monolayer HfS2 contacted by TiSe2; ML-r2SCAN+rVV10; unrelaxed work of separation W_sep 0.3 J/m^2
W3Mo2N6(10-10) surface (P6_3/mcm, No. 193); ML-RPBE; H adsorption energy (RPBE) -1.0 eV
V3Pd in contact with AlN(10-10); ML-DFT-r2SCAN; γ_int 2.3 J/m^2
La2AgGa10 (I4/mmm, No. 139); ML-DFT-r2SCAN; electron-phonon resistivity at 300 K 32 μΩ·cm
Ti2AlB3 (P-3m1); ML-DFT-r2SCAN; E_f -0.8 eV atom⁻¹
CaGaSiAs3 (Cc, No. 9); ML-DFT-HSE06; E_f -0.5 eV atom⁻¹
monolayer BiOBr contacted by NiTe2; ML-r2SCAN+rVV10; unrelaxed work of separation W_sep 0.2 J/m^2
cubic Pt(111)/orthorhombic Ag2SiO3(001) contact; ML-r2SCAN+rVV10 with HSE06 band edges (remark: this method failed a lab check); n-type SBH 0.9 eV
Al2Cu3Be(21-30) surface (P6_3/mmc, No. 194); ML-DFT-PBEsol; γ_surf 1.7 J/m^2
Sc2CdS4 (P312, No. 149); ML-r2SCAN and r2SCAN+rVV10; clamped-ion dielectric permittivity ε(∞) 7.3
ZrTi4Ir2Rh3(102) surface (P2, No. 3); ML-DFT-r2SCAN; γ_surf 2.1 J/m^2
SrNi2O4 (P21/m); ML-DFT-r2SCAN; E_f -1.7 eV atom⁻¹
Al2CdIn2Te5 (P2), F on Te's site, in the growth that favours it most; ML-r2SCAN+rVV10 with HSE06 band edges (remark: further charges may be stable); defect formation energy with E_F halfway between the VBM and CBM 1.7 eV
Y3Ti4Al3Ag5W (I4/mmm, No. 139); ML-DFT-r2SCAN; bulk modulus B 99 GPa
Al2InP6Ru3 (Immm, No. 71); ML-DFT-r2SCAN; E_f -0.5 eV atom⁻¹
Hf2Ga on GaP(110); ML-r2SCAN with HSE06 band edges (remark: this method failed a lab check); n-type SBH 1.1 eV